Estimates, from a fitted model

Columns: ML-estimated high-frequency dielectric constant; ML-estimated θ_D [K]; ML-estimated bulk modulus [GPa]
YSbTeS2 is 11, 210, 37
Yb2CuO4 is 5.5, 360, 140
Cd(CCl4)Cl is 3.1, 160, 12
TbTaSe4 is 10, 200, 53
SnCl4 is 2.9, 130, 8
CsBS2 is 3.3, 150, 14
Ca2Ge3O8 is 3.3, 560, 150
RbLi4NbO5 is 3.3, 480, 69
MnBi0.2Sb1.8Te4 is 30, 170, 30
KAlS2 is 3.6, 260, 27
InTiO3 is 5.0, 390, 100
CaGa6H8O14 is 3.2, 540, 110
Ca3WN4 is 4.9, 390, 80
Al0.15V8.85O17 is 8, 620, 210
Ba8SrGa6N12 is 5.8, 300, 80
Li2Zn7BiO14 is 4.1, 400, 110